Ag2 In2 S6 Si1 (No. 9)
functional: ML-r²SCAN
cohesive energy of the solid: 3.6 eV/atom

Ca3 Sn4 Zn2 (No. 12)
functional: ML-r²SCAN
cohesive energy of the solid: 3.0 eV/atom

Ca4 Cu3 Si1 (No. 38)
functional: ML-r²SCAN
cohesive energy of the solid: 3.3 eV/atom

Bi1 In1 K2 (No. 57)
functional: ML-r²SCAN+rVV10
cohesive energy of the solid: 2.2 eV/atom

SmMo6Se8 (R-3)
functional: ML-r²SCAN
cohesive energy of the solid: 4.8 eV/atom

BaAu3 (Pmmn)
functional: ML-r²SCAN
cohesive energy of the solid: 3.7 eV/atom

Cd1 Cl3 Rb1 (No. 221)
functional: ML-r²SCAN
cohesive energy of the solid: 2.9 eV/atom

Al12 Ba3 Cu3 In1 La1 (No. 44)
functional: ML-r²SCAN
cohesive energy of the solid: 3.7 eV/atom